SrVF6 (Fm-3m) was studied in ML-r2SCAN+U, where its electron band mass equals 11.8 m₀.
Within ML-DFT-r2SCAN, Cd2TeS (P212121, no. 19) is found to have an electron band mass of 0.129 m₀.
C13H9CdNO4 (C2/c) was studied in ML-r2SCAN+rVV10, where its electron band mass equals 6.8 m₀.
CsTiSbO4 (P21/m) was studied in ML-r2SCAN+rVV10, where its electron band mass equals 2.10 m₀.